compound  symmetry  case  method  remark  result
Ac5Se8Sr  Cmmm, #65  -  ML-r2SCAN+rVV10  -  bulk modulus B 56 GPa
B12Ce8Re13(0001) slab  R-3m, #166  -  ML-RPBE  -  carbon adsorption energy calculated with the RPBE functional 1.7 eV
AgAl2CuS4  I-42m, #121  -  ML-DFT (r2SCAN)  -  m_h 1.5 mₑ
RbPCl3  Pm-3m  (211) surface  ML-r2SCAN+rVV10  -  E_vac − E_F 4.5 eV
BiCsSn  C2221, #20  -  ML-DFT (r2SCAN)  -  formation energy -0.4 eV per atom
F8FeNi  I-4, #82  -  ML-hybrid DFT (HSE06)  -  estimated band gap 2.5 eV
C-ended WC(0001) with a La(111) overlayer  -  -  ML-r2SCAN+rVV10  this method failed a lab check  work of separation (WoS) 4.9 J/m^2
amorphous Au59Ge20Zr12Si9  -  -  ML-DFT (r2SCAN)  a learned potential made the glass  density 12.7 g cm⁻³
SrHf0.5Ti0.5O3/SrHfO3 on Ba0.5Pb0.5Hf0.25Sn0.75O3(001)  -  -  an ML model of a dielectric-dependent hybrid with spin–orbit coupling  this method failed a lab check  conduction band lineup (SrHfO3 measured from SrHf0.5Ti0.5O3) 1.4 eV
AsFrH2O4  Fdd2, #43  at a temperature of 300 K  ML-DFT (r2SCAN)  -  k_L (no isotope scattering) 0.9 W m⁻¹ K⁻¹
BaO11P2SiTi2  P-1, #2  -  ML-r2SCAN+U  -  m_h 19 mₑ
Ba5O15Pd2Ru2Sr3  C2/m, #12  -  ML-DFT (r2SCAN)  -  modulus of elasticity in shear 45 GPa
TiY2  P63/mmc, #194  -  ML-DFT (r2SCAN)  -  ħω_p 1.8 eV
F4Sn  I4/mmm, #139  Sb_Sn, growth conditions giving the lowest defect formation energy  ML-r2SCAN+rVV10 with HSE06 band edges  further charges may be stable  defect formation energy at mid-gap -0.6 eV
Ag2F6FeK  Fm-3m, #225  -  ML-DFT (r2SCAN)  -  estimated band gap 1.9 eV
Ga5La8Pd10Zn  I4mm, #107  -  ML-DFT (r2SCAN)  -  estimated band gap 0.0 eV
amorphous Si56Cu44 oxynitride with 52% N  -  -  ML-r2SCAN+rVV10  a learned potential made the glass  formation energy per atom (E_form) -1.5 eV per atom
As2B2O2TiZn  P-4m2, #115  -  ML-hybrid DFT (HSE06)  -  estimated band gap 0.0 eV
CsRb3Ba24Hg16  Imma  -  ML-DFT (r2SCAN)  -  bulk modulus B 14 GPa
glassy Si0.51Sr0.41Y0.08O1.55  -  -  ML-DFT (r2SCAN)  a learned potential made the glass  estimated bandgap with tail states 4.4 eV
Na2Se  P21212, #18  -  ML-r2SCAN+rVV10  without LO-TO splitting  highest-frequency Γ mode without LO–TO splitting 213 1/cm
amorphous Al68La16Si16 oxide  -  -  ML-r2SCAN+rVV10  a learned potential made the glass  density 3.7 g cm⁻³
Ga2AsSb(110)/Pt3Zn interface  -  -  ML-DFT (r2SCAN)  -  specific interface energy γ_i -0.1 J/m^2
amorphous Si49Al39La12 oxide  -  -  ML-r2SCAN+rVV10  a learned potential made the glass  formation energy per atom (E_form) -3.2 eV per atom